1. monoclinic Mg$_{2}$Sn$_{2}$AsP$_{3}$ (C2), temperature: 300: ML-r²SCAN mean lattice thermal conductivity with one isotope of each element at 300 K by the Boltzmann equation in r2SCAN 15.9 W/(m K)
2. amorphous As-Ge-Sb (9 at.% Ge and 5 at.% Sb, balance As): ML-r²SCAN+D3 (remark: a learned potential made the glass) formation energy 0.01 eV/atom